Surrogate-model predictions

* rock-salt ZrN, Pd_Zr-V_Zr pair: ML-estimated r2SCAN rate-limiting migration barrier 3.22 eV
* NiSi2, Ge_Ni bound to a nearest-neighbour Ni vacancy, fluorite-type: ML-predicted r2SCAN migration barrier 3.07 eV
* α-Al2O3, Ag in interstitial configuration in the 0 charge state: surrogate HSE06 diffusion barrier 1.27 eV
* InGaZnO4 (P2/m), complex of P in place of one Zn atom and a Re_In substitution, an ordered alloy: estimated HSE06 binding energy (attraction positive) for P_Zn(+1) + Re_In(+1) → P_Zn–Re_In(+2) -0.01 eV
* monoclinic Ga2O3, first-neighbour pair formed by La on the Ga sublattice and the Zr-on-Ga substitution: ML-predicted HSE06 binding energy (attraction positive) for La_Ga(+1) + Zr_Ga(+1) → La_Ga–Zr_Ga(+2) -0.12 eV
* HfZrO4 (Pc), interstitial Co next to interstitial Co, an ordered alloy: surrogate HSE06 (remark: shallow levels aren't counted) +3/+2 ionization level above the VBM 2.49 eV
* 3C-SiC, one Hf atom in place of a host Si atom immediately neighbouring a vacancy left by a missing Si atom: ML-HSE06 complex binding energy with E_F at the valence band's top 0.3 eV
* ZB InP, nearest-neighbor pair of a Li_i interstitial and Ga in place of one In atom: ML-HSE06 binding energy (positive if they attract) (Ga_In(0) + Li_i(+1) → Ga_In–Li_i(+1)) 0.01 eV
* wurtzite AlN (P63mc), Sn substituting for Al beside Br at a N site: ML-predicted HSE06 (remark: shallow levels aren't counted) energy of the +3/+1 transition above the valence band top 2.84 eV
* o-HfO2 (Pca21), complex of a Mo_Hf substitution and a Mn_i interstitial: surrogate HSE06 defect-pair binding energy for Mo_Hf(-1) + Mn_i(0) → Mo_Hf–Mn_i(-1) 0.88 eV
* orthorhombic Si2N2O, Se on N's site next to interstitial Co: estimated HSE06 (remark: shallow levels aren't counted) 0/-2 ionization level above the VBM 5.82 eV
* Si3N4, I interstitial, q = +1, β-phase: ML-estimated r2SCAN migration energy 0.25 eV
* hexagonal La2O3, B on La's site next to interstitial N: estimated HSE06 binding energy of the complex formed via B_La(0) + N_i(+3) → B_La–N_i(+3) 2.1 eV
* c-BN, nearest-neighbor pair of substitutional C on the B sublattice and Ag on the B site: estimated HSE06 (remark: shallow levels aren't counted) E(0/-1) − E_VBM 1.94 eV
* Cu2O (Pn-3m), migration of interstitial B, cuprite, charge +3: ML-r2SCAN energy barrier for diffusion (excluding formation) 0.77 eV
* hafnon, HfSiO4, P replacing a Si atom beside Cl substituting for O: ML-predicted HSE06 stabilization energy of the pair in Cl_O(-1) + P_Si(-3) → Cl_O–P_Si(-4) 1.78 eV
* wurtzite GaN (P63mc), Be on Ga's site next to Y on Ga's site: ML-HSE06 pair binding energy for a Fermi level at the valence band's top 0.36 eV
* silicon, nearest-neighbour configuration of the Co_i defect and the Li_i defect: ML-HSE06 (remark: shallow levels aren't counted) transition level above valence band (+1/0) 1 eV
* rutile SnO2, Sb on Sn's site next to interstitial Fe: ML-HSE06 (remark: shallow levels aren't counted) (+2/+1) level measured from the valence band maximum 2.25 eV
* ZnSe, interstitially diffusing Pt with charge +1, zinc-blende: surrogate r2SCAN rate-limiting migration barrier 0.46 eV
* fluorite CeO2, 1NN complex of the Ga_Ce substitutional defect with one Mg atom in place of a host Ce atom: ML-predicted HSE06 binding energy (attraction positive) for Ga_Ce(-1) + Mg_Ce(-2) → Ga_Ce–Mg_Ce(-3) 0.18 eV
* C (Fd-3m), nearest-neighbour configuration of one Si atom in place of a host C atom and Sb occupying one C site: estimated HSE06 (remark: shallow levels aren't counted) energy of the +2/+1 transition above the valence band top 0.03 eV
* wurtzite BeO, N occupying one O site and the C_i defect side by side: estimated HSE06 binding energy for N_O(-1) + C_i(+1) → N_O–C_i(0) 2.53 eV
* GaP, Au(i) with charge +1, zinc-blende: surrogate HSE06 rate-limiting migration barrier 0.5 eV